# Values estimated by a neural network

Calculations on a (113)-oriented Co5AgSi surface (space group #123) with ML-DFT-PBEsol yield a work function of 4.72 eV. Calculations on a (100)-oriented Mn21Al2B6 surface (space group #225) with ML-DFT-r2SCAN yield a work function of 4.18 eV. With ML-r2SCAN+rVV10, we obtain for the (001) surface of ZrZn2 (space group I41/amd) a work function of 4.03 eV. Calculations on a (100)-oriented SrAuZnGe2 surface (space group #119) with ML-DFT-r2SCAN yield a work function of 3.91 eV.